Compound, Method, Remark, Result
"junction between Ga0.5625In0.4375Sb and Al0.625In0.375Sb, (110) orientation, at the in-plane lattice constant of InP", ML-HSE06 + SOC, this method failed a lab check, VBM of In0.4375Ga0.5625Sb relative to In0.375Al0.625Sb 0.30 eV
"junction between Ga0.5Al0.5Sb and In0.3125Ga0.6875As0.25Sb0.75, (110) orientation, at the in-plane lattice constant of GaSb", ML-HSE06 + SOC, this method failed a lab check, VBM of Al0.5Ga0.5Sb relative to In0.3125Ga0.6875As0.25Sb0.75 -0.12 eV
"junction between Cd0.3125Zn0.6875Se and Mg0.0625Zn0.9375Se, (001) orientation, at the in-plane lattice constant of ZnSe", ML-HSE06 + SOC, this method failed a lab check, VBM of Zn0.6875Cd0.3125Se relative to Zn0.9375Mg0.0625Se 0.15 eV
"junction between In0.875Ga0.125As0.625P0.375 and Al0.5Ga0.5As0.75Sb0.25, (110) orientation, at the in-plane lattice constant of Ge", ML-HSE06 + SOC, this method failed a lab check, VBM of In0.875Ga0.125As0.625P0.375 relative to Al0.5Ga0.5As0.75Sb0.25 -0.01 eV
"junction between GaAs and Cd0.8125Zn0.1875S, (001) orientation, at the in-plane lattice constant of GaAs", ML-HSE06 + SOC, this method failed a lab check, VBM of GaAs relative to Zn0.1875Cd0.8125S 1.39 eV
"junction between Ge0.625Si0.375 and Ge0.875Si0.125, (001) orientation, at the in-plane lattice constant of Si0.25Ge0.75", ML-HSE06 + SOC, this method failed a lab check, VBM of Si0.375Ge0.625 relative to Si0.125Ge0.875 -0.21 eV
"junction between Ga0.5In0.5As and Ga0.125Al0.875As, (001) orientation, at the in-plane lattice constant of In0.75Al0.25As", ML-HSE06 + SOC, this method failed a lab check, VBM of In0.5Ga0.5As relative to Al0.875Ga0.125As 0.29 eV
"junction between CdS and Mg0.8125Zn0.1875Se, (001) orientation, at the in-plane lattice constant of InP", ML-HSE06 + SOC, this method failed a lab check, VBM of CdS relative to Zn0.1875Mg0.8125Se 0.06 eV
In0.1875Al0.125Ga0.6875Sb/AlP on AlP(001), ML-HSE06 + SOC, this method failed a lab check, VBM of In0.1875Al0.125Ga0.6875Sb relative to AlP 2.29 eV
In0.375Al0.625As0.3125Sb0.6875/InP on Al0.8125Ga0.1875Sb(001), ML-HSE06 + SOC, this method failed a lab check, VBM of In0.375Al0.625As0.3125Sb0.6875 relative to InP 0.40 eV
"junction between GaSb0.125As0.875 and AlAs, (001) orientation, at the in-plane lattice constant of GaAs0.0625P0.9375", ML-HSE06 + SOC, this method failed a lab check, VBM of GaAs0.875Sb0.125 relative to AlAs 0.87 eV
"junction between Al0.4375In0.5625As and Al0.1875Ga0.8125As0.125Sb0.875, (001) orientation, at the in-plane lattice constant of InAs", ML-HSE06 + SOC, this method failed a lab check, VBM of In0.5625Al0.4375As relative to Al0.1875Ga0.8125As0.125Sb0.875 -0.59 eV